Machine-learning estimates, not calculations

{"formula": "2H-MoS2", "case": "substitutional La on the Mo site paired with N occupying one S site at nearest-neighbour distance", "xc": "surrogate HSE06", "binding energy in the neutral charge state [eV]": 1.03}
{"formula": "ceria (CeO2)", "case": "Cd_Ce-W_Ce pair", "xc": "ML-HSE06", "binding energy (attraction positive) for Cd_Ce(-1) + W_Ce(+2) → Cd_Ce–W_Ce(+1) [eV]": 0.73}
{"formula": "alpha-quartz SiO2", "sg": "P3221", "case": "V_O defect and one Li atom in an interstitial position on neighbouring sites", "xc": "ML-predicted HSE06", "stabilization energy of the pair in v_O(0) + Li_i(-1) → v_O–Li_i(-1) [eV]": 0.88}
{"formula": "monoclinic HfO2", "case": "Li_i defect adjacent to an interstitial Li atom", "xc": "ML-predicted HSE06", "binding energy of the complex formed via Li_i(-1) + Li_i(+1) → Li_i–Li_i(0) [eV]": 0.75}